# Output of a DFT surrogate for real and hypothetical materials

ML-r2SCAN+U run on MgP3O6 [P1] (remark: without LO-TO splitting) finished: highest optical phonon frequency at Γ = 1165 1/cm
ML-r2SCAN run on AcAlTeO₆ [P1, #1] (remark: without LO-TO splitting) finished: highest optical phonon frequency at Γ = 758 1/cm
ML-r2SCAN run on Na₃VO₄ [Pnma, #62] (remark: without LO-TO splitting) finished: highest optical phonon frequency at Γ = 903 1/cm
ML-r2SCAN run on Sr₆Li₂SbAs₃H₂ [C2, #5] (remark: without LO-TO splitting) finished: highest optical phonon frequency at Γ = 923 1/cm
ML-r2SCAN+rVV10 run on RuSiTe₃ [R3̄, #148] (remark: without LO-TO splitting) finished: highest optical phonon frequency at Γ = 508 1/cm
ML-r2SCAN+rVV10 run on Tl2Bi2TeBr2O7 [Aem2] (remark: without LO-TO splitting) finished: highest optical phonon frequency at Γ = 752 1/cm
ML-r2SCAN run on Er₂IrRh₂C₃ [P2/m, #10] (remark: without LO-TO splitting) finished: highest optical phonon frequency at Γ = 1141 1/cm
ML-r2SCAN run on Ca₂La₂O₅ [P1̄, #2] (remark: without LO-TO splitting) finished: highest optical phonon frequency at Γ = 548 1/cm